All values below are estimates from a machine-learned model of what the named method would give, not calculations or measurements. Some random noise has been added.

For the minimum segregation energy (interface minus semiconductor interior, at the most favourable site) for sulfur at a site normally held by Ge at the Ge(001) face beneath a layer of HfW2 (relaxed from COD 1538989) (remark: an idealized interface), the surrogate r2SCAN value is -2.7 eV.
The short answer is that the surrogate HSE06 total binding energy for the vacancy-centred Se2ZnV cluster in Ge (remark: all defects neutral) is 5.7 eV.
The surrogate r2SCAN+rVV10 functional places the relaxed work of adhesion for an overlayer of Ag(111) on B-terminated VB2(0001) with 1 ML of hydrogen at the buried interface (remark: this method has passed no lab check, and failed one on pairs that react) at 0.58 J/m^2.
For a system consisting of a substitutional Pd impurity next to a substitutional Te impurity in Si, the surrogate HSE06 binding energy of the complex for neutral defects (positive = bound) is about 2.5 eV.
With surrogate HSE06, the binding energy (positive if they attract) (between neutral defects) for Ta in an interstitial position neighboring substitutional Y on the Si site in sinoite (Si2N2O) is 5.7 eV.
We consider phosphorus occupying one Si site placed at the Nb3Ga2-on-Si(110) interface (remark: an idealized interface), for which the surrogate r2SCAN segregation energy (dopant energy at the best interface site minus that inside the semiconductor) is about -1.4 eV.
Next is the Na_Ce–As_O pair in ceria (CeO2) (Fm-3m), where surrogate HSE06 puts the binding energy (positive if they attract) (between neutral defects) at 3.36 eV.
[surrogate r2SCAN] The bulk-to-interface segregation energy for an extra silver atom between lattice sites at the LaSi2/SiGe(001) interface (remark: an idealized interface) is -2.6 eV.
For the Cu(111)-on-corundum-structured Al2O3(11-20) interface carrying 5.6 atoms/nm² of magnesium (remark: this method failed a lab check: a work of adhesion's change between two substrates), surrogate r2SCAN+rVV10 gives the relaxed work of separation (impurity left on the energetically preferred surface) as 1.6 J/m^2.
Surrogate r2SCAN | Ru(0001) on MoO2(100) with fluorine at an areal density of 9.7 nm^-2 trapped beneath the film (remark: not checked against measurements) | work of separation (relaxed separated slabs minus the joined interface, per unit area, with the impurity on its preferred side) | 1.0 J/m^2
The work of adhesion (energy per area to part the interface into relaxed surfaces, leaving the impurity where the energy is lower) that surrogate r2SCAN+rVV10 assigns to the interface between Al(001) and VN(001) containing 6.6 atoms of carbon per square nanometre (remark: this method has passed no lab check, and failed one on pairs that react) is 1.1 J/m^2.
What does surrogate r2SCAN give for the segregation energy (energy change on moving the dopant from inside the semiconductor to its most stable interface site) of hafnium at an interstitial site at the buried interface of ScNi2Ga-covered Si(111) (remark: an idealized interface)? -2.2 eV.
Going by surrogate HSE06, the binding energy (positive if they attract) (between neutral defects) for S_As–Hf_In in CuAu-type In0.5Ga0.5As (ordered arrangement of the alloy atoms) should be about 0.46 eV.
For a system consisting of CuAu(101) on Cu2O(111) with chlorine at a dose of 1.1e15 cm^-2 between them (remark: this method failed a lab check: a work of adhesion's change between two substrates), the surrogate r2SCAN+rVV10 relaxed separation work (lower of the values for leaving the impurity on the film or on the substrate) is 1.5 J/m^2.
We consider a single NS3V defect in α-germanium, for which the surrogate HSE06 total binding energy (fully separated minus clustered, neutral charge states throughout) is 8.6 eV.
